Values estimated by a neural network for materials that may not exist.

When a Eu-for-Dy substitution in C-type dysprosium sesquioxide is calculated with ML-r²SCAN with HSE06 band edges (remark: further charges may be stable; 4f levels left out), the transition level above valence band (+1/0) is 1.03 eV.
We ran ML-r²SCAN with HSE06 band edges on the Se vacancy in disodium selenide (space group Fm-3m) (remark: further charges may be stable) and found that its transition level above valence band (+1/0) is 2.33 eV.
We ran ML-DFT-HSE06 on H at an interstitial site in Cd<sub>4</sub>TeSe<sub>3</sub> (space group Pmm2) (remark: further charges may be stable) and found that its transition level above valence band (+1/0) is 1.28 eV.
When interstitial H in CdGaPSe (space group R3m) is calculated with ML-DFT-HSE06 (remark: further charges may be stable), the transition level above valence band (+1/0) is 1.51 eV.
When Y on Ba's site in Ba2YNbO6 (space group P21/c) is calculated with ML-DD-RSH-CAM (remark: further charges may be stable), the transition level above valence band (+1/0) is 4.95 eV.
When a Se-on-Zn antisite defect in BeZnSe<sub>2</sub> (beryllium zinc selenide) (space group I-42d) is calculated with ML-DFT-HSE06 (remark: further charges may be stable), the transition level above valence band (+1/0) is 0.73 eV.
We ran ML-DD-RSH-CAM on F on O's site in YScZrO5 (space group P-1) (remark: further charges may be stable) and found that its transition level above valence band (+1/0) is 6.05 eV.
We ran ML-DFT-HSE06 on interstitial Li in AuAlTe2 (space group Ibam) (remark: further charges may be stable) and found that its transition level above valence band (+1/0) is 1.43 eV.
When the S vacancy in Ag<sub>2</sub>MgSiS<sub>4</sub> (space group Pmn2<sub>1</sub>) is calculated with ML-r²SCAN+rVV10 with HSE06 band edges (remark: further charges may be stable), the transition level above valence band (+1/0) is 0.69 eV.
When a Nd-for-Ca substitution in orthorhombic perovskite potassium calcium trifluoride is calculated with ML-DD-RSH-CAM (remark: further charges may be stable; 4f levels left out), the transition level above valence band (+1/0) is 8.97 eV.
When a Sn-for-In substitution in indium monophosphide (space group F-43m) is calculated with ML-r²SCAN+rVV10 with HSE06 band edges (remark: further charges may be stable), the transition level above valence band (+1/0) is 1.39 eV.
When Sc on In's site in Hf3In8SiO20 (space group Cmcm) is calculated with ML-r²SCAN with HSE06 band edges (remark: further charges may be stable), the transition level above valence band (+1/0) is 0.62 eV.